Rough figures, taken from calculations and perturbed at random

[approximate HSE06 hybrid DFT] θ-Al2O3 (C2/m), Si on Al's site next to interstitial H: charge-state transition level (2+/0) referenced to the VBM = 3.47 eV
[approximate HSE06 hybrid DFT] monoclinic HfO2 (P21/c), N–Ca defect pair (N_O–Ca_Hf) (remark: the host may rearrange around Ca_Hf–N_O(+5); Ca_Hf–N_O(+5) may not be converged; the host may rearrange around Ca_Hf–N_O(+4); Ca_Hf–N_O(+4) may not be converged): charge-state transition level (5+/4+) referenced to the VBM = 0.13 eV